Estimates, from a fitted model

# ML-estimated highest optical phonon frequency [cm⁻¹]; ML-estimated total thermal conductivity [W/(m K)]; ML-estimated bulk modulus [GPa]; ML-estimated atomic volume Ω [Å³ per atom]
TbLaO3 | 592, 2.17, 143, 15.37
Eu7H12Br2 | 1043, 3.05, 38.2, 15.93
K3NaHf2O6 | 684, 1.84, 67, 15.96
CsFeH4Br3O2 | 2129, 0.96, 17.2, 18.76
As1 Ba1 O3 | 827, 2.10, 58, 16.89
Ag2 F6 In1 K1 | 513, 1.01, 48.0, 15.88
Ag1 Ni1 S6 Ta2 | 423, 1.50, 62, 18.40
BiCu3.61Mn3.39O12 | 648, 3.17, 193, 9.81
tetragonal EuTaO4 (europium orthotantalate) (I4_1/amd) | 805, 4.83, 169, 12.83
LiMn0.7Cr1.3O4 | 684, 3.75, 128, 9.69
CaNdMn2O6 | 668, 5.3, 162, 11.05
Ge1 Rb2 Te8 | 220, 0.448, 15.9, 37.3
BiCr2Ge2 | 278, 6.8, 70, 18.14
Ca4 Sb3 | 220, 1.21, 42.6, 30.3
As1 B2 Sb1 | 697, 234, 129, 15.59
Te4 V1 Zn3 | 239, 3.27, 42.4, 27.5
LaYb4B2ClO10 | 1128, 2.97, 126, 13.02
Co1 La5 Lu3 Mn1 O15 | 695, 1.88, 152, 13.29
Mg0.32Fe0.68O | 484, 6.2, 154, 9.89
C2 Li1 Pd1 | 2047, 12.0, 57, 14.06
K2NaSc0.99Ti0.01F6 | 527, 2.47, 41.1, 15.18
Ca3 Ge6 N2 O12 | 949, 2.79, 97, 12.76
Ca2 Fe1 O7 Si2 | 1012, 2.39, 104, 12.83
Ba6 Ca1 O19 Sn4 Ti2 | 752, 2.69, 148, 13.84